orthorhombic Cu1 La1 Mg1 Ni1 in #25 | ML-r2SCAN | optical reflectivity R at 650 nm 59.7 %
hexagonal Ir1 Nb1 Zn1 in #189 | ML-r2SCAN | optical reflectivity R at 650 nm 54.6 %
orthorhombic Co2 Ge1 Mg2 in #71 | ML-r2SCAN | optical reflectivity R at 650 nm 53.9 %
tetragonal Au4 Cr1 In2 Mn1 in #123 | ML-r2SCAN | optical reflectivity R at 650 nm 65.2 %
monoclinic Co3 Rh2 S8 in #12 | ML-r2SCAN | optical reflectivity R at 650 nm 46.7 %
rhombohedral Hg2 Pd3 S5 Te1 in #166 | ML-r²SCAN+rVV10 | optical reflectivity R at 650 nm 45.9 %
triclinic Ir8 Ni4 Sc1 U3 in #1 | ML-r2SCAN | optical reflectivity R at 650 nm 62.2 %
monoclinic Bi2 Ir1 Mg8 in #12 | ML-r2SCAN | optical reflectivity R at 650 nm 54.8 %